Every entry in this file is a machine-learned estimate of what the listed functional would return, not a calculated or measured result. Some random noise has been added.

For reference, the ML-predicted r2SCAN relaxed separation energy per unit area for Ag(111) on TaN(10-11) (ε-TaN structure) with H at an areal density of 6.0 nm^-2 trapped beneath the film (remark: not checked against measurements) is about 0.60 J/m2.
Q: What is the ML-predicted r2SCAN interface segregation energy (referenced to the dopant inside the semiconductor, negative if the best interface site attracts it) for substitutional B at the Y3Si5/Ge(001) interface (remark: an idealized interface)? A: -1.0 eV.
In the case of an interstitial Ta atom with P occupying one B site as its nearest neighbour in cubic BN, the binding energy (cost of moving the two defects far apart, all species neutral) from ML-predicted HSE06 is about 0.6 eV.
System: Ge containing an interstitial Ni atom attached to a monovacancy with four Be substituted in its first shell; functional: ML-predicted HSE06; interstitial trapping energy (energy before capture minus energy after, neutral charge states throughout): 1.3 eV.
Note that the ML-predicted r2SCAN work of separation (relaxed separated slabs minus the joined interface, per unit area, with the impurity on its preferred side) for a film of Ir(111) on Sr2TiO4(001) (K2NiF4 structure) with 0.29 ML of S at the interface (remark: not checked against measurements) is about 0.22 J/m².
Using ML-predicted r2SCAN+rVV10, we find that the interfacial work of separation for Au(111) on Ti-ended aluminium diboride-type TiB2(0001) with F at 5.4 atoms per nm² trapped beneath the film (remark: this method has passed no lab check, and failed one on pairs that react) is 1.84 J/m2.
For Al(111) deposited over Cr at 0.58 monolayer coverage on rutile-type MgF2(110) (remark: not checked against measurements), the relaxed work of adhesion expected from ML-predicted r2SCAN is 0.6 J/m².
The short answer is that the ML-predicted HSE06 pairing energy (isolated neutral defects minus neutral pair, positive if bound) for BeO containing F substituting for O and substitutional Si on the O site as nearest neighbours is 3.6 eV.
With ML-predicted HSE06, the pair dissociation energy (energy needed to split the neutral pair into isolated neutral defects) for Si containing Ga occupying one Si site and a substitutional Ru atom as nearest neighbours is 0.3 eV.
The ML-predicted r2SCAN result for the work of separation (relaxed separated slabs minus the joined interface, per unit area, with the impurity on its preferred side) of Pd(001) on corundum-type Al2O3(11-20) with 9.8 atoms of S per square nanometre where the two meet (remark: not checked against measurements) is 0.1 J/m2.
The ML-predicted HSE06 value of the binding energy (cost of moving the two defects far apart, all species neutral) for the first-neighbour pair formed by one Pt atom in place of a host Ge atom and an extra Au atom between lattice sites in germanium is 0.9 eV.
Here the attachment energy (one extra neutral interstitial joining a neutral cluster, positive if bound) for the complex formed when an interstitial vanadium atom joins a cluster of four As substituted next to a vacancy in Si (Fd-3m) is given by ML-predicted HSE06 as about 1.60 eV.
With exchange and correlation described by ML-predicted r2SCAN, the segregation energy (energy change on moving the dopant from inside the semiconductor to its most stable interface site) for B on a host lattice site in the interfacial region of ZrGe2/SiGe(110) (remark: an idealized interface) is -0.44 eV.
